Predictions of a model fitted to DFT (not simulated directly)

- C13H13AgN4O3S (space group P-1, triclinic): ML-r²SCAN+rVV10 electron effective mass m* 6.2 m_e